Surrogate-model predictions for possibly hypothetical materials

Compound; Symmetry; System; Method; Remark; Result
N2TaZr3; Fm-3m, cubic; (1 1 0) facet; ML-DFT-r2SCAN; -; surface formation energy 2.24 J m⁻²
niobium nitride (100) contact to 1L α-In2Se3 (octahedral indium down); -; -; ML-r²SCAN+rVV10 with HSE06 band edges; this method failed a lab check; n-type SBH -0.41 eV
CaF6Sn2; P-1, triclinic; erbium replacing calcium; ML-r²SCAN+rVV10 with HSE06 band edges; "further charges may be stable; 4f levels left out"; ε(+/0) − E_v 3.31 eV
CuF7Na2Rh; Imma, orthorhombic; -; ML-DFT-r2SCAN; -; effective mass of electrons 10.4 m₀
GaNd3O6; Cmc21, orthorhombic; absolute temperature 300 K; ML-DFT-r2SCAN; -; isotopically pure κ_ph 4.9 W/(m K)
cadmium(0001) on Sn-ended zirconium tin carbide (0001); -; -; ML-r²SCAN+rVV10; this method failed a lab check; work of separation W_sep 1.36 J m⁻²
MgN2O6; P-31m, trigonal; -; ML-DFT-HSE06; -; heat of formation -0.70 eV/atom
cadmium in aluminum at 650 K; -; -; ML-DFT-r2SCAN; -; grain-boundary segregation free energy ΔG_seg -0.37 eV
AgGaGeS4 (AGGS); I-4, tetragonal; -; ML-r²SCAN+rVV10; without LO-TO splitting; ω_max(Γ) 401 1/cm
ZnF2 (zinc difluoride); Pnma, orthorhombic; -; ML-HSE06+D3; -; estimated band-gap energy 6.42 eV
Mg4ZrAg5; P4/mmm; -; ML-DFT-r2SCAN; -; estimated band-gap energy 0.00 eV
O12TeTl2WY2; P1, triclinic; -; an ML model of an optimally tuned hybrid with spin-orbit coupling; -; estimated band-gap energy 3.25 eV